Throughout this document, values are a machine-learned model's estimates of what the named functional would produce, not calculations or measurements. Some random noise has been added.

For reference, the ML-estimated HSE06 complex binding energy (> 0 is attractive) for neutral pair from neutral constituents for molybdenum at a substitutional site adjacent to copper at a substitutional site (MoGe–CuGe) in diamond-cubic Ge (Fd3̄m) is 0.52 eV.
Estimated association energy for neutral pair from neutral constituents (isolated defects minus complex) for the (P_In–P_O) defect complex in bixbyite In2O3 (Ia-3) (ML-estimated HSE06): 1.6 eV.
Property: relaxed interfacial work of separation; system: Ag(001) deposited over an amount of fluorine equivalent to 0.80 ML on Ta-terminated TaN(0001) (ε-TaN structure) (remark: not checked against measurements); ML-estimated r2SCAN value: 0.2 J m⁻².
With ML-estimated HSE06, the binding energy of the complex (> 0 is attractive) for neutral pair from neutral constituents for the Na–Ga complex (Naᵢ–Ga_Ge) in diamond-cubic Ge is 1.6 eV.
Within the ML-estimated HSE06 approximation, the pairing energy (isolated neutral defects minus neutral pair, positive if bound) for hydrogen on the Se sublattice adjacent to an adsorbed tantalum atom in WSe₂ monolayer takes the value about 1.81 eV.
Method: ML-estimated r²SCAN+rVV10; property: work of separation; structure: Sn(100) on HfN(001) (rock salt type) with an amount of fluorine equivalent to 0.58 ML trapped beneath the film (remark: this method has passed no lab check, and failed one on pairs that react); value: about 0.88 J m⁻².
The binding energy (positive if they attract) (between neutral defects) for the N_As–Y_B pair in cubic boron monoarsenide (No. 216), according to ML-estimated HSE06, is 3.62 eV.
For the interstitial detachment energy (cost of moving the added interstitial far from the cluster, all species neutral) of a vacant site bordered by four Sn in substitutional positions in Ge (germanium) after capturing a single titanium interstitial, ML-estimated HSE06 yields 1.5 eV.
ML-estimated HSE06 puts the E<sub>b</sub> (neutral defects, isolated defects minus complex) for the H<sub>Te</sub>–Sc<sub>Cd</sub> complex in cubic cadmium telluride at about 1.1 eV.
As for the Ta_i defect located at the Si(001)/Hf boundary (remark: an idealized interface), the minimum segregation energy (interface minus semiconductor interior, at the most favourable site) with ML-estimated r2SCAN comes out at about -1.50 eV.
Density functional theory with ML-estimated HSE06 puts the binding energy E_b (positive means attraction) for neutral pair from neutral constituents for a complex of a substitutional Na impurity and a substitutional Ga impurity (Na_C–Ga_C) in diamond (C) at 2.99 eV.
Property: binding energy Eb for neutral defects (> 0 is attractive); system: the Ba–F complex (Ba_{Ge}–F_{Ge}) in diamond-cubic Ge; ML-estimated HSE06 value: about 3.1 eV.
